Note: every value here is a machine-learned estimate of the named method's result; none was calculated or measured. Some random noise has been added.

Entry for Bi on the Si sublattice immediately neighbouring Li occupying one Si site in SiGe, ordered as zinc blende (the real alloy is random): ML-estimated HSE06 binding energy (cost of moving the two defects far apart, all species neutral) = 1.35 eV.
Q: What is the ML-estimated HSE06 binding energy (cost of moving the two defects far apart, all species neutral) for a defect pair in silicon with a single Cr interstitial next to a single vanadium interstitial? A: about 0.9 eV.
Our ML-estimated HSE06 estimate of the trap binding energy (last interstitial only, all species neutral, positive if trapped) for the complex formed when an interstitial Mn atom joins a vacancy with two Te on neighbouring lattice sites in silicon is 2.0 eV.
For a vacant site bordered by four Sn in substitutional positions in Ge (Fd-3m) with one Pt atom in an interstitial position attached, the interstitial binding energy (relative to the existing neutral cluster and a distant neutral interstitial, positive if bound) expected from ML-estimated HSE06 is 2.5 eV.
As for the 1NN complex of the Bi_Si substitutional defect with the Ca_Si substitutional defect in Si, the binding energy (neutral pair relative to its separate neutral parts, positive if bound) with ML-estimated HSE06 comes out at 1.45 eV.
In ML-estimated HSE06, the neutral-pair binding energy (positive when the pair is more stable than its separate neutral parts) associated with Fe substituting for Ge immediately neighbouring substitutional Te in Ge is 2.3 eV.
Next is Ag at an interstitial site attached to a vacancy whose nearest neighbours include three S in Si (remark: all defects neutral), where ML-estimated HSE06 puts the stepwise interstitial binding energy at 2.8 eV.
The table lists the ML-estimated HSE06 neutral-pair binding energy for a pair of adjacent defects in silicon comprising B on a host lattice site and vanadium occupying one Si site as 2.0 eV.
If you need the neutral-pair binding energy for a single Hf atom replacing Ge as a nearest neighbour of substitutional B on the Si site in SiGe (F-43m), ML-estimated HSE06 gives 0.34 eV.
The entry for germanium containing the Mo interstitial attached to a dopant-vacancy complex of composition Ga4V records the ML-estimated HSE06 neutral-interstitial binding energy as 2.2 eV.
The ML-estimated HSE06 value of the neutral binding energy (referenced to the two isolated neutral defects, positive if pairing is favoured) for one Mn atom in place of a host Si atom with the Ag_Si substitutional defect as its nearest neighbour in Si is 0.3 eV.
ML-estimated HSE06 | one Hf atom in place of a host Ge atom and Ta on the Si sublattice side by side in SiGe | pair stabilization energy (energy saved by combining two neutral defects into a neutral complex) | about 2.3 eV
At the ML-estimated HSE06 level, the defect-pair binding energy (all species neutral, positive for attraction) for the nearest-neighbour pair of one Ni atom in an interstitial position and Au substituting for Ge in SiGe, ordered as zinc blende (the real alloy is random) is 1.4 eV.
For the S2Zn2V cluster in silicon, the ML-estimated HSE06 total complex binding energy (summed formation energies of the neutral constituents minus that of the neutral cluster) is 9.0 eV.
